Wherever a method is named below, the value is a machine-learned estimate of what it would give, not a calculation or measurement. Some random noise has been added.

For a substitutional N atom in the interfacial region of Ta₂Si/Si(001) (remark: an idealized interface), the ML-r²SCAN interface segregation energy (referenced to the dopant inside the semiconductor, negative if the best interface site attracts it) is -2.41 eV.
ML-r²SCAN | a single C atom replacing Ge at the interface of Zr on Ge(111) (remark: an idealized interface) | segregation energy | about -1.8 eV
ML-r²SCAN+rVV10 work of separation (relaxed separated slabs minus the joined interface, per unit area, with the impurity on its preferred side) for an overlayer of Ir(111) on Na₂O(111) with N at 2/3 monolayer coverage at the buried interface (remark: this method failed a lab check: a work of adhesion's change between two substrates): 0.4 J/m².
Our ML-r²SCAN estimate of the work of separation (relaxed, with the impurity staying on whichever surface gives the lower energy) for Ni(111) bonded to NiGe(210) with 6.0e14 atoms/cm² of Mg in between (remark: not checked against measurements) is 2.7 J/m².
Estimated binding energy for neutral defects (isolated defects minus complex) for N at the O position neighboring Sr at the Ti position in rutile TiO$_{2}$ (P4$_{2}$/mnm) (ML-HSE06): 1.2 eV.
The ML-r²SCAN relaxed interfacial work of separation for the interface between Pb(001) and Al-terminated Ti₂AlN(0001) containing 5.4 atoms of Cl per square nanometre (remark: not checked against measurements) is about 0.2 J/m².
If you need the binding energy (positive if they attract) (between neutral defects) for the (Co_Si–B_Si) defect complex in zincblende SiGe (#216, ordered mixed crystal), ML-HSE06 gives 0.5 eV.
The predicted binding energy (positive if bound) for neutral pair from neutral constituents for the complex formed by a Na substitutional on Si and the Pd interstitial in zinc-blende SiGe (ordered alloy), using ML-HSE06, is 2.0 eV.
The ML-HSE06 prediction for the association energy for neutral defects (positive = bound) of the C-Br pair (C$_\text{N}$–Br$_\text{N}$) in wurtzite aluminium nitride is about 4.88 eV.
If ML-r²SCAN+rVV10 is used for Pt(111) deposited over 8.5 atoms/nm² of B on SrF₂(110) (remark: this method failed a lab check: a work of adhesion's change between two substrates), the resulting work of separation (relaxed, with the impurity staying on whichever surface gives the lower energy) is 0.77 J/m².
The entry for an extra Zn atom between lattice sites at the buried interface of Hf₅Ge₃-covered Ge(111) (remark: an idealized interface) records the ML-r²SCAN interface segregation energy (lowest-energy interface site minus semiconductor bulk site) as -1.3 eV.
For Se at a site normally held by Si in the interfacial region of HfGe/Si(110) (remark: an idealized interface), the ML-r²SCAN segregation energy per atom (most stable interface position minus a position inside the semiconductor) is -2.99 eV.
Using ML-HSE06, we find that the binding energy E_b for neutral pair from neutral constituents (isolated defects minus complex) for a complex of a substitutional Bi impurity at the Ga site and Ru in an interstitial position in alpha-gallium nitride is 1.0 eV.
The relaxed work of separation for the V(110)/PbF₂(111) junction incorporating an amount of N equivalent to 0.60 ML (remark: not checked against measurements), according to ML-r²SCAN, is 0.29 J/m².
Within ML-HSE06, the pairing energy for neutral defects (positive if bound) for La on Ge's site next to Y on Si's site in zinc-blende SiGe (F-43m, an ordered alloy) comes to 2.41 eV.
ML-r²SCAN puts the dopant segregation energy (positive if the dopant prefers the semiconductor interior to every interface site) for the Ir₂Si/Ge(111) heterointerface hosting a substitutional As atom (remark: an idealized interface) at -0.8 eV.
The relaxed work of adhesion that ML-r²SCAN assigns to TaN-terminated Ta₂N(112̄1) covered first with Cr at 7.8 atoms per nm² and then with In(101) (remark: not checked against measurements) is about 2.7 J/m².
